ML estimates for real and hypothetical materials (not calculations)

Compound & Symmetry & Functional & Imaginary part of the dielectric constant due to interband transitions at 0.75 eV \\
\hline
W₃PbN & Pm3̄m & ML-r²SCAN+rVV10 & 39 \\
ZrPdGe₂ & P2₁/m & ML-DFT (r2SCAN) & 47 \\
Ca₃Cu₉Ge₂ & Immm & ML-DFT (r2SCAN) & 57 \\
Ag5AuTi2 & Immm & ML-DFT (r2SCAN) & 48 \\
LaZr₉Sn₂ & P4/mmm & ML-DFT (r2SCAN) & 69 \\
Ga₂SiPd₄Au₄ & Pmmm & ML-DFT (r2SCAN) & 52 \\
ordered Sc₃GeTe₁.₅S₀.₅ & I4/mmm & ML-DFT (r2SCAN) & 6 \\
Ba₂PtAsN & P4/mmm & ML-r²SCAN+rVV10 & 3.0 \\
MnRh₄CuPd₂ & P4/mmm & ML-DFT (r2SCAN) & 101 \\
KCa₂Al₃Ga₈Sn₄ & R3m & ML-DFT (r2SCAN) & 42 \\
Mg₅MnPd₆ & Immm & ML-DFT (r2SCAN) & 41 \\
Ag₅ClF₂ & Cm & ML-DFT (r2SCAN) & 4.2 \\
InAg3Ge3P & Cm & ML-DFT (r2SCAN) & 23 \\
Sc₂PtPd₅ & Pbam & ML-DFT (r2SCAN) & 16 \\
InMo₃N₅ & Cmcm & ML-DFT (r2SCAN) & 8 \\
Rh2TiGe & I4/mmm & ML-DFT (r2SCAN) & 28 \\
ZrTiRuPt & F4̄3m & ML-DFT (r2SCAN) & 50 \\
Y₆Ru₅Au & Immm & ML-DFT (r2SCAN) & 34 \\
Hf₃Co & Pm3̄n & ML-DFT (r2SCAN) & 56 \\
La₈RuPd₂ & C2/m & ML-DFT (r2SCAN) & 56 \\
Sr₂LaO₃ & Pnma & ML-DFT (r2SCAN) & 3.0 \\
La₄CoSn₂ & C2/m & ML-DFT (r2SCAN) & 30 \\
In₆GeSi₂ & Immm & ML-DFT (r2SCAN) & 63 \\
CaAl₆Sn₆ & Cmcm & ML-DFT (r2SCAN) & 96 \\